Learned estimates of DFT results for known or invented materials

Within ML-r²SCAN, AgGaS4Zn2 (103) in I-42m is found to have a VBM depth below vacuum of 6.0 eV.